Output of a DFT surrogate for materials that may not exist.

[ML-r2SCAN] Cu2P2Y (101) surface (space group No. 139): surface energy γ = 0.89 J/m²